Crystal, Symmetry, Case, Theory, Remark, Result
KCu3Zr2O6, "P63/mcm, no. 193", -, ML-r2SCAN meta-GGA, without LO-TO splitting, ω_max(Γ) 778 cm-1
Ca2Ir2Al, "C2/c, no. 15", "neutral Ir vacancy (V_Ir), at the Ir-rich extreme", ML-r2SCAN meta-GGA, -, formation energy E_f 2.0 eV
cubic In2O3(100)/tetragonal Ti4O5(001) interface, -, -, ML-r2SCAN+rVV10, this method failed a lab check, interface separation energy 2.5 J/m2
Cs3Rb3Np2Sb4Te12, "Cm, no. 8", -, ML-HSE06 hybrid DFT, -, estimated VBM–CBM gap 1.2 eV
Pb2FeSi2O7, "C2/c, no. 15", -, ML-r2SCAN meta-GGA, without LO-TO splitting, ω_max(Γ) 1008 cm-1
Si0.75Ge0.21875Sn0.03125/Ge0.4375Si0.5625 interface on Ge(001), -, -, ML-HSE06 + spin-orbit coupling, this method failed a lab check, band offset CBM(Si0.5625Ge0.4375) − CBM(Si0.75Ge0.21875Sn0.03125) 0.1 eV
amorphous Al70Si24Sr6 oxide, -, -, ML-r2SCAN with HSE06's shift, a learned potential made the glass; this method failed a lab check, estimated Tauc band gap 5.9 eV
Sr3SnSe4, "I-43m, no. 217", H-for-Se substitution (H_Se), "an ML model of the study of a defect (r2SCAN, against HSE06's band edges, with one trapped carrier's self-interaction removed)", further charges may be stable, "energy of formation of the defect with the Fermi energy at the gap centre, in the growth limit that favours it 2.0 eV"